Estimated by a model fitted to DFT

Fluorine on the carbon site next to cobalt on the carbon site in 4H-SiC was studied in ML-predicted HSE06 (remark: shallow levels aren't counted), where its (+2/+1) defect level above the top of the valence band equals 1.36 eV.